Estimates, from a fitted model

For each compound: ML-estimated band gap [eV]; ML-estimated temperature of fusion [kelvins]
MnYF5: 6.75 1265
NiCu2O3: 1.40 1484
CsLi5Se3 [P4_2/mnm]: 3.47 1210
Cu2ZnSn0.59Si0.41S4: 1.90 1298
Ca0.9Sr0.1Se2O5 [Pbca]: 4.59 945
Ga0.85Sb1.15Te0.06: 0.63 837
Nb4Cr0.75Ga0.25O8 [F-43m]: 0.26 1927
Mn1.37Fe1.63O4: 1.59 1717
NbTe2Au3S2: 1.29 1074
LiSc0.05In0.95I4O12: 4.24 796
Sb2Te2O: 0.63 813
Rb0.11Cs0.89PbI3: 1.85 744
In1.1Sb0.9S0.06: 0.25 760
Ge2As2S2Se3: 1.79 710
CsK3Ta2Sb3S15: 1.95 937
Ta0.7Nb0.3Br5: 2.06 546